Output of a DFT surrogate for materials that may not exist (not first-principles results)

a film of PbSe(111) on BaSnF6(11-20) was studied in ML-r²SCAN+rVV10 (remark: this method failed a lab check), where its work of separation (WoS) equals 0.2 J/m².

Within ML-r²SCAN+rVV10, AlSb (temperature: 300) is found to have an average lattice thermal conductivity κL at 300 K without isotope scattering (Boltzmann transport equation, r2SCAN) of 62 W/(m·K).

Mg3Zn2In4Bi8 (No. 12) was studied in ML-r²SCAN+rVV10, where its shear modulus G equals 11 GPa.

monolayer PbI2 on Au(100) was studied in ML-r²SCAN+rVV10, where its unrelaxed work of separation W_sep equals 0.4 J/m².

Ti2Al5Pt (No. 115) was studied in ML-DFT-r2SCAN, where its shear modulus G equals 88 GPa.

Within ML-DFT-r2SCAN, a Pt2Si contact on 4H-SiC(000-1) is found to have an interface energy per unit area of 1.3 J/m².

Within an ML model of a dielectric-dependent hybrid with spin–orbit coupling, the BaSnO3–LaLuO3 heterointerface, coherently strained to (001)-oriented CaZr0.75Hf0.25O3 (remark: this method failed a lab check) is found to have a VBM of BaSnO3 relative to LaLuO3 of -1.2 eV.

Within ML-DFT-r2SCAN, amorphous Si83Al9Ca8 oxide (remark: a learned potential made the glass) is found to have an εs of 4.7.